Estimates, from a fitted model

Be<sub>3</sub>Sc<sub>2</sub>Si<sub>6</sub>O<sub>18</sub> -> ML-estimated bulk modulus B: 200 GPa
Product: PbCrO<sub>2</sub>Br
ML-estimated bulk modulus B: 47.0 gigapascals